formula & method & remark & estimated Tauc band gap [eV] \\
\hline
glassy germanium-silicon (58 at.% Ge and 42 at.% Si) & ML-r2SCAN with HSE06's shift & a learned potential made the glass; this method failed a lab check & 0.9 \\